Surrogate-model predictions

Crystal, Functional, Remark, Result
tetragonal MnGa(001)/orthorhombic BaZnF4(010) junction, ML-r2SCAN+rVV10, this method failed a lab check: work of separation, separation work 0.7 J/m^2
cubic Ca3BiN(110)/trigonal GeO2(01-11) junction, ML-r2SCAN+rVV10, -, separation work 2.4 J/m^2
Os(0001) in contact with La2SiO5(−101), ML-r2SCAN+rVV10, this method failed a lab check: a work of adhesion's change between two substrates, ideal work of separation (W_sep) 1.3 J/m^2
cubic Fe(100)/tetragonal SrTiN2(001) junction, ML-r2SCAN+rVV10, this method failed a lab check: work of separation, separation work 0.7 J/m^2
MgCu2-type ScNi2(100)/tetragonal Nb3B2(110) junction, ML-r2SCAN+rVV10, -, separation work 4.3 J/m^2
cubic BaO(100)/trigonal La2O3(0001) junction, ML-r2SCAN+rVV10, -, separation work 0.7 J/m^2
cubic LiZn(111)/NaCl-type GdSb(100) junction, ML-r2SCAN+rVV10, -, separation work 1.2 J/m^2
orthorhombic Sr2Sn(001)/α-B6O(10-11) junction, ML-r2SCAN+rVV10, -, separation work 2.1 J/m^2